Approximate values from a learned model (not simulated directly).

When orthorhombic Cs6Li3In2FeO12 (Pna21) (calculated at 300 K) is calculated with ML-r2SCAN+U, the isotopically pure lattice thermal conductivity is 0.7 W/(m K). We ran ML-HSE on Y6CO2N2 (C2/m) and found that its predicted band gap is 0.0 eV. When Pt_Sr in monoclinic La2SrPtO6 (P21/c) is calculated with ML-HSE (remark: further charges may be stable), the transition level above valence band (+1/0) is 1.5 eV. When rubidium chloride (110) (Fm-3m) on top of strontium stannate (001) (Pnma) is calculated with ML-r2SCAN+rVV10 (remark: this method failed a lab check), the work of separation is 0.7 J/m². When monolayer BiOBr on PdBi2 is calculated with ML-r2SCAN+rVV10 with HSE06 band edges (remark: this method failed a lab check), the electron barrier is -0.4 eV. We ran ML-r2SCAN+rVV10 on tungsten(110)/Ti-terminated calcium titanate (010) (remark: this method failed a lab check) and found that its work of separation is 2.3 J/m². We ran ML-r²SCAN on LaReN2 (C2) and found that its bulk modulus is 183 GPa. When amorphous S37Ge19Se44 is calculated with ML-r2SCAN+rVV10 (remark: a learned potential made the glass), the Young's modulus is 12 GPa. When the (111) surface of TbP (Fm-3m) is calculated with ML-r²SCAN (remark: 4f levels left out), the ionization potential is 2.7 eV. When the (11-20) surface of Ba2ThPd9 (R-3m) is calculated with ML-r²SCAN, the work function is 3.6 eV. When the (103) face of orthorhombic Sc2Rh2Cu (Immm) is calculated with ML-RPBE, the adsorption energy of H by RPBE is -0.5 eV. When Cl_O in rhombohedral Sr2Zr7O16 (R-3) (at the chemical potential limit most favorable to the defect) is calculated with ML-r2SCAN with HSE06 band edges (remark: further charges may be stable), the formation energy with Fermi level in mid gap is 1.0 eV. We ran ML-r²SCAN on orthorhombic K2AsP2 (Fmmm) (temperature: 300) and found that its mean lattice thermal conductivity with one isotope of each element at 300 K by the Boltzmann equation in r2SCAN is 0.9 W/(m K). We ran ML-r²SCAN on the (Ti_La + La_Ti) defect complex in tetragonal LaTi2N3 (I4/mmm) (charge: 0) and found that its energy to exchange two nearby atoms is 4.0 eV. We ran ML-r2SCAN+rVV10 on Ge2H6MnO6P2 (P-1) (at 300 K) and found that its isotopically pure lattice thermal conductivity is 1.8 W/(m K). We ran ML-r2SCAN+rVV10 on tetragonal KTlSe2 (I-4m2) and found that its bulk modulus is 28 GPa. We ran ML-PBEsol + SOC on cubic HfRe2 (Fd-3m) and found that its resistivity at 300 K is 66 μΩ cm. We ran ML-r2SCAN with HSE06's shift on non-crystalline Al25.1B15Ta4O28N28 (remark: a learned potential made the glass; this method failed a lab check) and found that its predicted Tauc gap is 4.1 eV. We ran ML-HSE on orthorhombic K2Cu(CO3)2 (Fdd2) and found that its electronic permittivity is 2.4. We ran ML-r2SCAN+rVV10 with HSE06 band edges on monolayer antimonene on an iron(110) electrode (remark: this method failed a lab check) and found that its electron barrier is 0.8 eV. We ran ML-r2SCAN with HSE06 band edges on a zirconium monohydride/4H-SiC(0001) stack (remark: this method failed a lab check) and found that its electron barrier is 0.9 eV. We ran ML-r2SCANh on monoclinic LaSrGaTiO6 (Pc) and found that its static permittivity is 36. When non-crystalline germanium-tellurium-sulfur (7 at.% Ge, 56 at.% Te and 37 at.% S) is calculated with ML-r2SCAN+rVV10 (remark: a learned potential made the glass), the formation energy is 0.1 eV/atom. We ran ML-r²SCAN on orthorhombic RbDy2Ag3Te5 (Cmcm) and found that its electronic permittivity by r2SCAN is 9. When the (0001) face of hexagonal CdGaBiSe (P63mc) is calculated with ML-LDA, the work function is 4.6 eV. When monoclinic ordered Ba0.3Sr0.6Ca0.1 (P21/m) is calculated with ML-r²SCAN, the plasma frequency is 1.1 eV. When Cu2Te3Pd3O8 (P2/c) is calculated with ML-r²SCAN, the hole mass is 4 m_e. When orthorhombic Y8Ge3PS4 (Ima2) is calculated with ML-r²SCAN, the plasma frequency is 3.1 eV. We ran ML-r²SCAN on H-doped Ag at 750 K and found that its free energy of segregation to grain boundaries is 0.0 eV. When monoclinic Sr2TiO4 (strontium orthotitanate) (P21) is calculated with ML-r²SCAN, the hole mass is 8 m_e. When triclinic LaSc2W2N7 (P-1) is calculated with ML-r²SCAN, the energy of formation is -1.3 eV per atom. When V(110) on Sc2O3(110) (bixbyite structure) is calculated with ML-r2SCAN+rVV10 with HSE06 band edges, the electron barrier is 1.3 eV.